These calculated values have been blurred a little, so none is exact

With approximate HSE06 hybrid DFT, we obtain for the S(As)–H(i) center in zincblende gallium arsenide an E_bind (energy released on pairing) for S(As) (q = +1) + H(i) (q = +1) ⇌ (S(As)–H(i)) (q = +2) of -0.47 eV. With approximate HSE06 hybrid DFT, we obtain for the Hf(Zr)–Si(Zr) center in monoclinic zirconia in #14 an E_bind (energy released on pairing) for Fermi level at the host's own trapped hole's level of -0.16 eV. Calculations on the Mg(Hf)–Li(i) center in monoclinic hafnium oxide with approximate HSE06 hybrid DFT yield an E_bind (energy released on pairing) for Fermi energy at mid-gap of 1.08 eV. Calculations on Mg migration by the vacancy mechanism in Au in Fm-3m (fcc, on Au's site, paired with a vacancy of Au) with approximate r2SCAN meta-GGA yield a barrier to long-range migration in three dimensions of 0.58 eV. Calculations on Te on As's site next to a vacancy of In in CuAu-I ordered InGaAs2 in P-4m2 (an ordered alloy) with approximate HSE06 hybrid DFT (remark: v_In can rearrange into a lower defect) yield an E_bind (energy released on pairing) for Te(As) (q = +1) + V(In) (q = -2) + e⁻ ⇌ (Te(As)–V(In)) (q = -2) of 0.94 eV. Calculations on Ag interstitial migration in ordered crystalline IGZO (doubly positive, unpaired electrons: 1) with approximate r2SCAN meta-GGA (remark: In r2SCAN a form with the displaced host atom further from the guest, or the host further rearranged, lies up to 0.2 eV below the lowest compact form) yield an E_mig along [0 1 0] of 1.13 eV. Calculations on the Be(Ga)–Ge(Ga) center in wurtzite gallium nitride in #186 with approximate HSE06 hybrid DFT yield an E_bind (energy released on pairing) for neutral defects of 3.36 eV. With approximate HSE06 hybrid DFT, we obtain for the V(N)–H(i) center in beta-silicon nitride (remark: the host may rearrange around v_N–H_i(0)) an E_bind (energy released on pairing) for V(N) (q = -1) + H(i) (q = +1) ⇌ (V(N)–H(i)) (q = 0) of 2.76 eV. Calculations on Se on P's site next to Sn on In's site in zinc-blende InP in F-43m with approximate HSE06 hybrid DFT yield an E_bind (energy released on pairing) for Se(P) (q = +1) + Sn(In) (q = +1) + 2 e⁻ ⇌ (Se(P)–Sn(In)) (q = 0) of -0.13 eV. With approximate HSE06 hybrid DFT, we obtain for vacancy-assisted diffusion of substitutional Zn on Cd sites in zincblende cadmium telluride (doubly negative) a barrier to long-range migration in three dimensions of 1.25 eV. Calculations on the C(S)–Re(W) center in 2H-tungsten disulfide with approximate HSE06 hybrid DFT (remark: the donor level of Re_W is probably too deep) yield an E_bind (energy released on pairing) for Fermi energy at the valence band edge of -0.2 eV. Calculations on the Cl(Se)–V(Se) center in 2H-tungsten diselenide with approximate HSE06 hybrid DFT yield an E_bind (energy released on pairing) for Fermi energy at the conduction band edge of 0.64 eV. Calculations on Hf on Al's site next to Y on Al's site in alpha-Al2O3 in R-3c with approximate HSE06 hybrid DFT yield a charge-state transition level (+/0) referenced to the VBM of 6.49 eV. Calculations on the S(N)–Si(Al) center in wurtzite aluminum nitride in #186 with approximate HSE06 hybrid DFT yield an E_bind (energy released on pairing) for Fermi energy at mid-gap of -0.79 eV. Calculations on the La(Hf)–Ta(Hf) center in ordered Hf0.5Zr0.5O2 in #7 (ordered alloy structure) with approximate HSE06 hybrid DFT (remark: some electrons of La_Hf–Ta_Hf(-3) may be the host's own) yield an E_bind (energy released on pairing) for La(Hf) (q = -1) + Ta(Hf) (q = -2) ⇌ (La(Hf)–Ta(Hf)) (q = -3) of 0.27 eV. Calculations on Ga on Si's site next to Ga on Si's site in diamond cubic Si in Fd-3m with approximate HSE06 hybrid DFT yield an E_bind (energy released on pairing) for neutral defects of 1.06 eV. Calculations on the Sn(Si)–Cu(i) center in alpha-quartz silica in #154 with approximate HSE06 hybrid DFT (remark: the host may rearrange around Sn_Si–Cu_i(-1)) yield a charge-state transition level (+/-) referenced to the VBM of 4.27 eV. With approximate HSE06 hybrid DFT, we obtain for the Al(B)–N(B) center in h-boron nitride a charge-state transition level (+/0) under the CBM of 3.06 eV. Calculations on the F(O)–Li(Ga) center in beta-gallium oxide in #12 with approximate HSE06 hybrid DFT yield an E_bind (energy released on pairing) for Fermi energy at the conduction band edge of 1.75 eV. With approximate HSE06 hybrid DFT, we obtain for the Ga(Ge)–In(Ge) center in diamond-cubic germanium an E_bind (energy released on pairing) for Ga(Ge) (q = -1) + In(Ge) (q = -1) + h⁺ ⇌ (Ga(Ge)–In(Ge)) (q = -1) of -0.6 eV. With approximate HSE06 hybrid DFT, we obtain for the V(O)–H(i) center in A-type lanthanum oxide (remark: a level of v_O(-1) may be missing) an E_bind (energy released on pairing) for V(O) (q = -1) + H(i) (q = -1) ⇌ (V(O)–H(i)) (q = -2) of 0.42 eV. With approximate HSE06 hybrid DFT, we obtain for P on Si's site next to P on Si's site in Si2N2O in Cmc21 (remark: some electrons of P_Si–P_Si(-4) may be the host's own; P_Si–P_Si(-4) may not be converged; some electrons of P_Si(-3) may be the host's own) an E_bind (energy released on pairing) for Fermi energy at the conduction band edge of -1.67 eV. With approximate HSE06 hybrid DFT, we obtain for the Al(Ge)–Ga(Ge) center in rutile germanium dioxide in #136 an E_bind (energy released on pairing) for Al(Ge) (q = 0) + Ga(Ge) (q = -1) ⇌ (Al(Ge)–Ga(Ge)) (q = -1) of 0.49 eV. Calculations on the B(Be)–F(O) center in alpha-beryllium oxide with approximate HSE06 hybrid DFT (remark: B_Be–F_O(-4) can rearrange into a lower defect; B_Be–F_O(-4) may not be converged; B_Be–F_O can rearrange into a lower defect) yield an E_bind (energy released on pairing) for B(Be) (q = -3) + F(O) (q = -1) ⇌ (B(Be)–F(O)) (q = -4) of 2.44 eV.